Estimates, from a fitted model

For each compound: ML-estimated thermal conductivity [W/m·K]; ML-estimated maximum zone-centre phonon frequency [cm⁻¹]; ML-estimated Debye characteristic temperature [K]; ML-estimated melting temperature T_m [K]; ML-estimated formation enthalpy [eV per atom]
Cl13 Hf2 Na5 = 1.01 328 190 855 -2.15
Ca4GdFe3O10 = 3.44 713 470 1831 -2.75
Mg3 Si2 Te6 = 1.94 472 190 1093 -0.66
Ca0.999Bi0.001F2.001 = 9.6 322 510 1704 -4.24
YAgS2 = 1.17 298 240 1456 -1.57
RbK2Br3 = 2.00 124 150 920 -2.03
Fe1 Mo1 Sb1 = 6.6 287 360 1526 -0.06
Cu3 Sb7 Sn1 = 3.81 193 220 717 -0.04
Au2 P2 Ti1 = 11.9 405 240 1281 -0.45